Surrogate-model predictions

| Crystal | Method | Ideal work of separation [J/m²] |
|---|---|---|
| SrSn2As2(0001) (R-3m) on a TbHg(110) (Pm-3m) substrate | ML-predicted r2SCAN+rVV10 | 1.17 |